Values estimated by a neural network for known or invented materials (not simulated directly).

Crystal & Symmetry & Case & Theory & E_vac − E_VBM [eV] \\
\hline
Lu₂Se₂S & Pnma, no. 62 & (010) facet & ML-r2SCAN+rVV10 & 5.9 \\
CaAlHfN₃ & Cc, no. 9 & (010) facet & ML-r2SCAN & 3.9 \\
K₂SnSe₃ & P1̄, no. 2 & (101) facet & ML-r2SCAN & 5.1 \\
Tl₂HfO₃ & P2₁/m, no. 11 & (001) facet & ML-r2SCAN & 4.8 \\
LiIn5Se8 & F-43m & (111) surface & ML-r2SCAN & 5.6 \\
ScAsO₄ (scandium arsenate) & P2/c, no. 13 & (111̄) facet & ML-r2SCAN & 7.8 \\
Cs₃Y₃USe₈ & R3̄m, no. 166 & (101̄4) facet & ML-r2SCAN+rVV10 & 3.7 \\
Gd₃O₄F & C2/m, no. 12 & (001) facet & ML-r2SCAN & 6.0 \\
SnS2 & P-3m1 & (0001) surface & ML-rev-vdW-DF2 & 7.0 \\
KGaS₂ (potassium thiogallate) & P3m1, no. 156 & (011̄1) facet & ML-r2SCAN & 4.6 \\
Sr2ZrO4 & Cmmm & (201) surface & ML-r2SCAN & 4.5 \\
CuZn₅O₆ & C2/m, no. 12 & (101̄) facet & ML-r2SCAN+U+rVV10 & 5.3 \\
Ag2S & P63/mmc & (11-23) surface & ML-r2SCAN+rVV10 & 5.4 \\
CaAl₃GeN₅ & P2₁, no. 4 & (100) facet & ML-r2SCAN & 4.3 \\
Sr₂UO₅ & C2/c, no. 15 & (310) facet & ML-r2SCAN & 5.0 \\
Bi2Te3 & R-3m & (0001) surface & ML-r2SCAN+rVV10 & 5.6 \\
CsPt2Se3 & R-3m & (0001) surface & ML-r2SCAN & 3.1 \\
RbZnNpS₃ & Cmcm, no. 63 & (132) facet & ML-r2SCAN+rVV10 & 3.6 \\
Ca2In2Ag2Se3S3 & P2 & (100) surface & ML-r2SCAN & 5.7 \\
TlYO₃ & P6₃cm, no. 185 & (101̄0) facet & ML-r2SCAN & 5.6 \\
Ba₃Ti₅Mn₄O₂₁ & P2₁/c, no. 14 & (011) facet & ML-r2SCAN+U & 5.7 \\
Fe₂O₃ (ferric oxide) & Pbcn, no. 60 & (001) facet & ML-r2SCAN & 6.1 \\
InAlP₂ & I4̄2d, no. 122 & (110) facet & ML-r2SCAN+rVV10 & 5.8 \\
PtTeI₂ & P2₁/m, no. 11 & (001) facet & ML-r2SCAN+rVV10 & 5.8 \\